Surrogate-model predictions

Calculations on cubic Rb2PtCl6 (110) covered by tetragonal BaTiO3 (110) with ML-predicted r²SCAN+rVV10 yield an interface separation energy of 0.32 J/m^2.
Calculations on Pm-3m NiAl(110) on I4/mmm ZrH2(101) with ML-predicted r²SCAN+rVV10 yield an interface separation energy of 2.42 J/m^2.